# ML estimates for real and hypothetical materials (not first-principles results)

ML-hybrid DFT (HSE06) run on Hg3Zn3Se4S2 (I-42d), (110) surface, from the bulk band edges finished: ionization potential = 6.09 eV
ML-DFT (r2SCAN) run on YNi6Sn6 (Immm) finished: shear modulus = 64 GPa
an ML model of the study of a defect (r²SCAN+rVV10, against HSE06's band edges) run on WS2 (P63/mmc), antimony substituting for tungsten (remark: further charges may be stable) finished: defect's formation energy in mid-gap, under the growth that favours it = 3.20 eV
ML-r²SCAN+rVV10 run on a-Sn0.47Ta0.25Si0.2In0.08O2.085 (remark: a learned potential made the glass) finished: Young's modulus = 99 GPa
ML-r²SCAN with HSE06 band edges run on ZnSe(110)–PdCu3 interface (remark: this method failed a lab check) finished: electron barrier = 1.02 eV
ML-hybrid DFT (HSE06) run on X1 phase Y2SiO5, oxygen self-interstitial (remark: further charges may be stable) finished: transition level above valence band (+1/0) = 0.99 eV
ML-DFT (r2SCAN) run on c-BN(110)–GdB6 interface finished: interface energy = 3.83 J/m²
ML-DFT (r2SCAN) run on Ta3F2Pd2 (I4/mmm), (112) surface finished: work function = 4.16 eV
ML-GW (G0W0@r²SCAN) run on Ra2NbO3N (Cmcm) finished: predicted band gap = 1.90 eV
ML-r²SCAN and r²SCAN+rVV10 run on Ag5BiS4 (Immm) finished: static permittivity = 40.8
ML-r²SCAN+rVV10 run on Rb2S2 (Immm) finished: hole mass = 2.21 m_e
ML-r²SCAN+rVV10 with HSE06 band edges run on Ce(001)–tetragonal zirconia-structured HfO2(101) interface finished: electron barrier = 1.52 eV